# Estimates from a network trained on simulations for real and hypothetical materials (not simulated directly)

crystal; functional; remark; result
junction between Zn0.25Cd0.75Se0.3125Te0.6875 and Mg0.3125Cd0.6875Te on Zn0.0625Mg0.9375Te(001); ML-HSE06+SOC; this method failed a lab check; Ec(Cd0.6875Mg0.3125Te) - Ec(Zn0.25Cd0.75Se0.3125Te0.6875) 0.50 eV
junction between Cd0.6875Zn0.3125Se and Ga0.5In0.5As on GaAs(001); ML-HSE06+SOC; this method failed a lab check; Ec(In0.5Ga0.5As) - Ec(Zn0.3125Cd0.6875Se) 0.07 eV
AlAs0.8125P0.1875/Al0.375Ga0.625As on InP(001); ML-HSE06+SOC; this method failed a lab check; Ec(Al0.375Ga0.625As) - Ec(AlAs0.8125P0.1875) 0.07 eV
In0.875Al0.125As/AlAs0.125Sb0.875 on In0.25Al0.75Sb(110); ML-HSE06+SOC; this method failed a lab check; Ec(AlAs0.125Sb0.875) - Ec(In0.875Al0.125As) 1.41 eV
junction between Ga0.3125In0.6875As and Al0.1875In0.8125P on GaAs(001); ML-HSE06+SOC; this method failed a lab check; Ec(In0.8125Al0.1875P) - Ec(In0.6875Ga0.3125As) 0.64 eV
junction between In0.5625Al0.4375As0.375Sb0.625 and In0.75Al0.25P0.3125Sb0.6875 on GaSb(001); ML-HSE06+SOC; this method failed a lab check; Ec(In0.75Al0.25P0.3125Sb0.6875) - Ec(In0.5625Al0.4375As0.375Sb0.625) -0.09 eV
junction between Cd0.5Zn0.5Se and In0.3125Ga0.6875As0.8125P0.1875 on GaP(001); ML-HSE06+SOC; this method failed a lab check; Ec(In0.3125Ga0.6875As0.8125P0.1875) - Ec(Zn0.5Cd0.5Se) 0.22 eV
In0.3125Al0.6875P/In0.1875Al0.3125Ga0.5As on GaAs(001); ML-HSE06+SOC; this method failed a lab check; Ec(In0.1875Al0.3125Ga0.5As) - Ec(In0.3125Al0.6875P) 0.15 eV
junction between Ge0.875Si0.125 and Ge0.9375Si0.0625 on GaAs(110); ML-HSE06+SOC; this method failed a lab check; Ec(Si0.0625Ge0.9375) - Ec(Si0.125Ge0.875) 0.00 eV
junction between Ge0.25Si0.75 and Si0.46875Ge0.40625Sn0.125 on Si0.9375Ge0.0625(001); ML-HSE06+SOC; this method failed a lab check; Ec(Si0.46875Ge0.40625Sn0.125) - Ec(Si0.75Ge0.25) 0.02 eV
junction between Al0.125In0.875As and Ga0.625Al0.375Sb on Al0.75Ga0.25Sb(110); ML-HSE06+SOC; this method failed a lab check; Ec(Al0.375Ga0.625Sb) - Ec(In0.875Al0.125As) 1.16 eV
junction between GaN and InN on GaN(0001); ML-HSE06+SOC; this method failed a lab check; Ec(InN) - Ec(GaN) -1.37 eV
junction between Ga0.5In0.5As and Al0.0625In0.9375As on InP(001); ML-HSE06+SOC; this method failed a lab check; Ec(In0.9375Al0.0625As) - Ec(In0.5Ga0.5As) -0.10 eV
Zn0.25Mg0.75S/In0.25Ga0.75As on GaAs(001); ML-HSE06+SOC; this method failed a lab check; Ec(In0.25Ga0.75As) - Ec(Zn0.25Mg0.75S) -0.68 eV
junction between InAs and Ga0.5In0.5Sb on GaSb(001); ML-HSE06+SOC; this method failed a lab check; Ec(In0.5Ga0.5Sb) - Ec(InAs) 0.79 eV
junction between Ga0.4375Al0.5625As and Si0.28125Ge0.65625Sn0.0625 on Ge(110); ML-HSE06+SOC; this method failed a lab check; Ec(Si0.28125Ge0.65625Sn0.0625) - Ec(Al0.5625Ga0.4375As) -0.31 eV
Al0.75Ga0.25As0.5625Sb0.4375/In0.1875Al0.8125As on InP(110); ML-HSE06+SOC; this method failed a lab check; Ec(In0.1875Al0.8125As) - Ec(Al0.75Ga0.25As0.5625Sb0.4375) -0.18 eV
junction between ZnTe0.4375S0.5625 and In0.5625Al0.4375As0.625P0.375 on AlAs(110); ML-HSE06+SOC; this method failed a lab check; Ec(In0.5625Al0.4375As0.625P0.375) - Ec(ZnS0.5625Te0.4375) -0.21 eV
junction between Si0.0625Ge0.875Sn0.0625 and Ge0.28125Si0.71875 on GaAs(001); ML-HSE06+SOC; this method failed a lab check; Ec(Si0.71875Ge0.28125) - Ec(Si0.0625Ge0.875Sn0.0625) -0.47 eV
junction between Al0.6875In0.3125P and Cd0.75Zn0.25S on GaAs(001); ML-HSE06+SOC; this method failed a lab check; Ec(Zn0.25Cd0.75S) - Ec(In0.3125Al0.6875P) -0.55 eV
junction between Ge and ZnSe0.125S0.875 on Si(001); ML-HSE06+SOC; this method failed a lab check; Ec(ZnS0.875Se0.125) - Ec(Ge) 0.08 eV
junction between GaAs and In0.25Ga0.75As0.6875P0.3125 on Al0.1875Ga0.8125As(001); ML-HSE06+SOC; this method failed a lab check; Ec(In0.25Ga0.75As0.6875P0.3125) - Ec(GaAs) -0.06 eV
junction between In0.8125Al0.1875As0.625Sb0.375 and InSb0.25As0.75 on In0.9375Ga0.0625As(110); ML-HSE06+SOC; this method failed a lab check; Ec(InAs0.75Sb0.25) - Ec(In0.8125Al0.1875As0.625Sb0.375) -0.33 eV
junction between Ga0.9375In0.0625As and Sn0.03125Ge0.96875 on Ge(001); ML-HSE06+SOC; this method failed a lab check; Ec(Ge0.96875Sn0.03125) - Ec(In0.0625Ga0.9375As) 0.05 eV
junction between Ga0.75In0.25Sb and In0.0625Ga0.9375As0.3125Sb0.6875 on InP(001); ML-HSE06+SOC; this method failed a lab check; Ec(In0.0625Ga0.9375As0.3125Sb0.6875) - Ec(In0.25Ga0.75Sb) -0.16 eV
In0.9375Al0.0625As0.875Sb0.125/In0.8125Ga0.1875As0.8125Sb0.1875 on GaSb(001); ML-HSE06+SOC; this method failed a lab check; Ec(In0.8125Ga0.1875As0.8125Sb0.1875) - Ec(In0.9375Al0.0625As0.875Sb0.125) -0.03 eV
junction between GaSb0.4375As0.5625 and Ga0.75Al0.25As on GaAs(110); ML-HSE06+SOC; this method failed a lab check; Ec(Al0.25Ga0.75As) - Ec(GaAs0.5625Sb0.4375) 0.12 eV
junction between GaP0.3125As0.6875 and Ga0.375Al0.625As on GaAs(110); ML-HSE06+SOC; this method failed a lab check; Ec(Al0.625Ga0.375As) - Ec(GaAs0.6875P0.3125) 0.19 eV
junction between Cd0.8125Zn0.1875S and InP on In0.8125Ga0.1875As(110); ML-HSE06+SOC; this method failed a lab check; Ec(InP) - Ec(Zn0.1875Cd0.8125S) 0.08 eV
junction between Al0.25In0.75P and GaAs on InP(001); ML-HSE06+SOC; this method failed a lab check; Ec(GaAs) - Ec(In0.75Al0.25P) -0.41 eV
junction between In0.1875Al0.8125As0.8125P0.1875 and ZnSe on AlAs0.375P0.625(001); ML-HSE06+SOC; this method failed a lab check; Ec(ZnSe) - Ec(In0.1875Al0.8125As0.8125P0.1875) 0.07 eV
junction between Al0.25In0.75As and Al0.3125In0.6875As on GaAs(001); ML-HSE06+SOC; this method failed a lab check; Ec(In0.6875Al0.3125As) - Ec(In0.75Al0.25As) 0.10 eV